{"compound": "Na3PaNp2Se6", "space_group": "C2/m", "method": "ML-DFT-HSE06", "estimated band gap [eV]": 0.00}
{"compound": "Pt2IrRu3Ni", "space_group": "Pnma", "method": "ML-DFT-r2SCAN", "shear modulus [GPa]": 146}
{"compound": "Sr2NBr(0001) (R-3m)/GaF3(01-12) (R-3c) interface", "method": "ML-r2SCAN+rVV10 with HSE06 band edges", "valence offset (film less substrate) [eV]": 6.19}
{"compound": "SnAl2ZnO6", "space_group": "Pc", "method": "ML-r2SCAN+rVV10", "electron effective mass [m_e]": 0.35}
{"compound": "NaSbO3/SrSnO3 heterojunction, coherently strained to (001)-oriented AgNbO3", "method": "an ML model of a dielectric-dependent hybrid+SOC", "remark": "this method failed a lab check", "hole barrier from the first layer into the second [eV]": -0.06}
{"compound": "SnInCoLa2", "space_group": "C2/m", "system": "(110) face", "method": "ML-DFT-r2SCAN", "work function [eV]": 2.95}
{"compound": "Al11Mg4Ge4BN20", "space_group": "P1", "system": "(1-31) face, from the bulk band edges", "method": "ML-DFT-HSE06", "ionization potential [eV]": 6.26}
{"compound": "a-Cd0.6Ti0.4Te1.4 deposited on 4H-SiC", "method": "ML-r2SCAN with hybrid band edges", "remark": "a learned potential made the glass; this method failed a lab check", "electron barrier [eV]": 0.38}